amorphous Zr38Co36Ta26 oxide by ML-r2SCAN (remark: a learned potential made the glass) -> total dielectric constant (electronic + ionic) 19
melt-quenched amorphous 95WO3-5ZrO2 (mol%) by ML-r2SCAN (remark: a learned potential made the glass) -> total dielectric constant (electronic + ionic) 12
melt-quenched amorphous Si0.82Al0.18O0.877N0.689 by ML-r2SCAN (remark: a learned potential made the glass) -> total dielectric constant (electronic + ionic) 6.6
glassy Si0.52In0.29Al0.19O1.48N0.18 by ML-r2SCAN (remark: a learned potential made the glass) -> total dielectric constant (electronic + ionic) 8
melt-quenched amorphous Hf0.89Al0.11O1.415N0.354 by ML-r2SCAN (remark: a learned potential made the glass) -> total dielectric constant (electronic + ionic) 21
melt-quenched amorphous Ge4Sb77S19 by ML-r2SCAN (remark: a learned potential made the glass) -> total dielectric constant (electronic + ionic) 39
melt-quenched amorphous 88.9BaO-5.8In2O3-5.3SnO2 (mol%) by ML-r2SCAN (remark: a learned potential made the glass) -> total dielectric constant (electronic + ionic) 17
amorphous Fe83Bi17 oxide by ML-r2SCAN (remark: a learned potential made the glass) -> total dielectric constant (electronic + ionic) 18
melt-quenched amorphous Si0.89Ba0.11O0.945N0.63 by ML-r2SCAN (remark: a learned potential made the glass) -> total dielectric constant (electronic + ionic) 7.1
amorphous Sb62Sn24Zn14 oxide by ML-r2SCAN (remark: a learned potential made the glass) -> total dielectric constant (electronic + ionic) 15
melt-quenched amorphous 61SnO2-28SiO2-11ZnO (mol%) by ML-r2SCAN (remark: a learned potential made the glass) -> total dielectric constant (electronic + ionic) 11
amorphous Zn82W18 oxide by ML-r2SCAN (remark: a learned potential made the glass) -> total dielectric constant (electronic + ionic) 14
melt-quenched amorphous 89.5HfO2-8.3Al2O3-2.2Sc2O3 (mol%) by ML-r2SCAN (remark: a learned potential made the glass) -> total dielectric constant (electronic + ionic) 18
melt-quenched amorphous 87.7SnO2-7In2O3-5.3SiO2 (mol%) by ML-r2SCAN (remark: a learned potential made the glass) -> total dielectric constant (electronic + ionic) 14
melt-quenched amorphous Al28Zn24Te48 by ML-r2SCAN (remark: a learned potential made the glass) -> total dielectric constant (electronic + ionic) 14
melt-quenched amorphous Sb11Ge12Se77 by ML-r2SCAN (remark: a learned potential made the glass) -> total dielectric constant (electronic + ionic) 11
melt-quenched amorphous Sb37Se42S16Te5 by ML-r2SCAN (remark: a learned potential made the glass) -> total dielectric constant (electronic + ionic) 28
melt-quenched amorphous Si0.81Ba0.12Zr0.07O1.462N0.279 by ML-r2SCAN (remark: a learned potential made the glass) -> total dielectric constant (electronic + ionic) 6.8
amorphous Nb63Mo25Si12 oxide by ML-r2SCAN (remark: a learned potential made the glass) -> total dielectric constant (electronic + ionic) 17
melt-quenched amorphous 70.9B2O3-23.9CaO-5.1HfO2 (mol%) by ML-r2SCAN (remark: a learned potential made the glass) -> total dielectric constant (electronic + ionic) 5.6
amorphous Si48Al40Zr8B4 oxynitride with 44% N by ML-r2SCAN (remark: a learned potential made the glass) -> total dielectric constant (electronic + ionic) 9
melt-quenched amorphous 43.3PbO-32.2TiO2-11.1Bi2O3-13.3HfO2 (mol%) by ML-r2SCAN (remark: a learned potential made the glass) -> total dielectric constant (electronic + ionic) 24
melt-quenched amorphous 36.1Ta2O5-27.9Na2O-36.1HfO2 (mol%) by ML-r2SCAN (remark: a learned potential made the glass) -> total dielectric constant (electronic + ionic) 15
amorphous Zr58Co29Ca13 oxynitride with 38% N by ML-r2SCAN (remark: a learned potential made the glass) -> total dielectric constant (electronic + ionic) 23
melt-quenched amorphous 88.3SiO2-8.4B2O3-3.4Al2O3 (mol%) by ML-r2SCAN (remark: a learned potential made the glass) -> total dielectric constant (electronic + ionic) 3.8
melt-quenched amorphous 95SiO2-5WO3 (mol%) by ML-r2SCAN (remark: a learned potential made the glass) -> total dielectric constant (electronic + ionic) 3.9
melt-quenched amorphous Ge23In23Sb10Se44 by ML-r2SCAN (remark: a learned potential made the glass) -> total dielectric constant (electronic + ionic) 27
melt-quenched amorphous 44.9Ta2O5-30.4ZnO-24.6TiO2 (mol%) by ML-r2SCAN (remark: a learned potential made the glass) -> total dielectric constant (electronic + ionic) 20
melt-quenched amorphous Si0.51Zr0.36Ca0.13O1.407N0.309 by ML-r2SCAN (remark: a learned potential made the glass) -> total dielectric constant (electronic + ionic) 12
melt-quenched amorphous 50Ta2O5-43.8HfO2-6.2La2O3 (mol%) by ML-r2SCAN (remark: a learned potential made the glass) -> total dielectric constant (electronic + ionic) 19
melt-quenched amorphous 90.1TiO2-9.9Al2O3 (mol%) by ML-r2SCAN (remark: a learned potential made the glass) -> total dielectric constant (electronic + ionic) 26
melt-quenched amorphous 85Ta2O5-15Y2O3 (mol%) by ML-r2SCAN (remark: a learned potential made the glass) -> total dielectric constant (electronic + ionic) 19